Estimated by a model fitted to DFT

* Ni3Se2(10-11) [R32] grown on V3B4(110) [Immm]: surrogate r2SCAN+rVV10 work of separation 2.55 J/m²
* Pm-3m PdCu3(100) on Cmcm LaRh(010): surrogate r2SCAN+rVV10 work of separation 2.47 J/m²
* P63/mmc Ti2GaC(0001) on I4/mmm TaNi2(001): surrogate r2SCAN+rVV10 work of separation 4.95 J/m²
* Tc(0001) [P6_3/mmc] grown on Sr2NI(10-14) [R-3m]: surrogate r2SCAN+rVV10 (remark: this method failed a lab check: work of separation) work of separation 1.34 J/m²
* LiTaO3(10−10)–Pb(111) interface: surrogate r2SCAN+rVV10 (remark: this method failed a lab check: a work of adhesion's change between two substrates) work of separation 0.51 J/m²
* CuAu(001) [P4/mmm] grown on Cu3Sn(100) [Pmmn]: surrogate r2SCAN+rVV10 work of separation 2.86 J/m²
* La2O3(0001) [P-3m1] grown on InGaAs2(112) [P-4m2] [zincblende (110)]: surrogate r2SCAN+rVV10 work of separation 0.86 J/m²
* PrNbO4(22-1) [C2/c] grown on Ag3AsS4(010) [Pmn2_1]: surrogate r2SCAN+rVV10 work of separation 0.75 J/m²
* CoSi2(111) [Fm-3m] grown on Ba3SnO(111) [Pm-3m]: surrogate r2SCAN+rVV10 work of separation 2.09 J/m²
* P-43m Cu3TaSe4(100) on Pnnm FeP2(101): surrogate r2SCAN+rVV10 work of separation 1.1 J/m²
* ZrSi2(010) [Cmcm] grown on Hf3AlN(001) [Cmcm]: surrogate r2SCAN+rVV10 work of separation 3.54 J/m²
* Fm-3m PtSn2(111) on P4/nmm LaOF(101): surrogate r2SCAN+rVV10 (remark: this method failed a lab check: work of separation) work of separation 0.6 J/m²